Estimated by a model fitted to DFT

[ML-predicted r2SCAN+rVV10] BiTi8O7(010) on a Ta2Ni(101) substrate: interface separation energy = 3.16 J/m^2